Surrogate-model predictions for materials that may not exist

Im-3m Nb(100) on P42/mnm MgF2(100) by ML-r²SCAN+rVV10 (remark: this method failed a lab check) -> separation work 0.80 J m-2
SbCrF6 (R-3) by ML-r²SCAN+U -> electron effective mass 2.24 m_0
amorphous Si70Y17Ta13 oxynitride with 23% N by ML-r2SCAN meta-GGA (remark: a learned potential made the glass) -> ΔE_form -2.56 eV/atom
C9H6Cl2O5 (P-1) by ML-r²SCAN+rVV10 -> formation energy per atom -0.44 eV/atom
WYN3 (Iba2) by ML-r2SCAN meta-GGA -> low-frequency dielectric constant 22.1
amorphous Si-W-Ge-Hf-O (cation ratio Si:W:Ge:Hf = 32:30:26:12) by ML-r2SCAN meta-GGA (remark: a learned potential made the glass) -> static dielectric constant 6.65
Sr2C (Fm-3m) by ML-HSE06 hybrid DFT -> formation energy per atom 0.26 eV/atom
Mo2LiN3 (P63/mcm) by ML-r²SCAN+rVV10 -> estimated energy gap 0.08 eV